ML estimates for real and hypothetical materials (not first-principles results).

Within ML-r2SCAN+rVV10, amorphous P40B26Al23Si11 oxide (remark: a learned potential made the glass) is found to have a density of 2.3 g/cm³.